ML-r2SCAN meta-GGA predicts that Sc4TeS4 (C2/m) has a bandwidth of hyperbolic dispersion of 0.001 eV.

ML-r2SCAN+rVV10 gives CaLa2O2 (I4/mmm, No. 139) a bandwidth of hyperbolic dispersion of 0.034 eV.

ML-r2SCAN meta-GGA predicts that SrIrGeSi2 (I4mm, No. 107) has a bandwidth of hyperbolic dispersion of 0.000 eV.

ML-r2SCAN meta-GGA gives TaHfCr2 (P4/mmm, No. 123) a bandwidth of hyperbolic dispersion of 0.000 eV.

ML-r2SCAN meta-GGA gives ScZr2GaS (P4/mmm) a bandwidth of hyperbolic dispersion of 0.000 eV.

ML-r2SCAN meta-GGA predicts that Ag3RhTe6 (R3, No. 146) has a bandwidth of hyperbolic dispersion of 0.000 eV.

ML-r2SCAN meta-GGA predicts that Ti2MnCu (P4/mmm, No. 123) has a bandwidth of hyperbolic dispersion of 0.000 eV.

ML-r2SCAN meta-GGA predicts that Ni2Mo5N3 (R3m, No. 160) has a bandwidth of hyperbolic dispersion of 0.000 eV.

ML-r2SCAN meta-GGA gives TaPt5Al4 (P4/mmm, No. 123) a bandwidth of hyperbolic dispersion of 0.000 eV.

ML-r2SCAN meta-GGA gives TiMg2Pd (P4/nmm) a bandwidth of hyperbolic dispersion of 0.000 eV.

ML-r2SCAN meta-GGA gives ZrTaMn8Nb3W3 (Cm, No. 8) a bandwidth of hyperbolic dispersion of 0.000 eV.

ML-r2SCAN meta-GGA predicts that Pd4CuIn3 (P4/mmm, No. 123) has a bandwidth of hyperbolic dispersion of 0.000 eV.

ML-r2SCAN meta-GGA gives BaFe4P2 (R-3m) a bandwidth of hyperbolic dispersion of 0.000 eV.

ML-r2SCAN meta-GGA predicts that Sc4AlAg3 (P4/mmm, No. 123) has a bandwidth of hyperbolic dispersion of 0.000 eV.

ML-r2SCAN meta-GGA gives Sc2AsPPd (P3, No. 143) a bandwidth of hyperbolic dispersion of 0.000 eV.

ML-r2SCAN meta-GGA predicts that Ba2La2TaCu2Rh3 (R-3m) has a bandwidth of hyperbolic dispersion of 0.000 eV.